These notes report only estimates from a machine-learned model of what the named methods would give, not calculations or measurements. Some random noise has been added.

Based on ML-estimated DFT-r2SCAN, the interface segregation energy (lowest-energy interface site minus semiconductor bulk site) for substitutional C at the plane of contact between Mo3P and Si(111) (remark: an idealized interface) is estimated at about -1.1 eV.
System: the C_N–Cu_i complex in c-BN; functional: ML-estimated DFT-HSE06; association energy for neutral defects (positive = bound): 4.4 eV.
In this work, the association energy for neutral pair from neutral constituents (> 0 is attractive) for As on O's site next to Ta on Hf's site in HfSiO4 (I41/amd) at the ML-estimated DFT-HSE06 level is 3.8 eV.
For the association energy (energy released on pairing, with all species neutral) of the Cr_W substitutional defect and a single Sb atom replacing W in adjacent positions in the 1L-WS2 lattice, ML-estimated DFT-HSE06 yields 1.1 eV.
The value we adopt for the ML-estimated DFT-r2SCAN relaxed adhesion energy (work per area to split the interface, minimized over which surface keeps the impurity) of Pd(111) on Si3N4(10-10) (β-silicon nitride structure) with B at 0.57 monolayer coverage where the two meet (remark: not checked against measurements) is about 2.5 J/m².
System: a complex of substitutional zinc and substitutional manganese in germanium (Ge); functional: ML-estimated DFT-HSE06; binding energy for neutral pair from neutral constituents (energy released on pairing): about 0.1 eV.
For an overlayer of Ni(111) on IrO2(110) (rutile type) with 10.0 atoms of B per square nanometre at the buried interface (remark: not checked against measurements), the separation energy per unit area (after relaxation, impurity kept on the side that minimizes the energy) at the ML-estimated DFT-r2SCAN level of theory is about 3.4 J/m².
Property: pair binding energy (neutral pair from neutral constituents, > 0 is attractive); system: the complex formed by a Na-for-Al substitution and a S-for-N substitution in wurtzite aluminum nitride (P63mc); ML-estimated DFT-HSE06 value: about 4.87 eV.
The ML-estimated DFT-r2SCAN interfacial dopant segregation energy for a substitutional Be atom placed at the PtIn2 (relaxed from COD 9009697)-on-Si(111) interface (remark: an idealized interface) is -1.46 eV.
Property: binding energy (positive if they attract) (between neutral defects); system: interstitial N next to interstitial Na in HfSiO4 (I41/amd); ML-estimated DFT-HSE06 value: 4.9 eV.
Next is a layer of Ru(0001) on a substrate of PdCoO2(01-12) (delafossite type) with 7.3e14 atoms/cm² of B sandwiched between them (remark: not checked against measurements), where ML-estimated DFT-r2SCAN puts the relaxed separation work (lower of the values for leaving the impurity on the film or on the substrate) at 2.1 J/m².
